* Nd2CdO2Te2 (P42/nmc): ML-r2SCAN meta-GGA electronic permittivity by r2SCAN 6.91
* ScCsS2 (No. 194): ML-HSE06 hybrid DFT electronic permittivity 5.05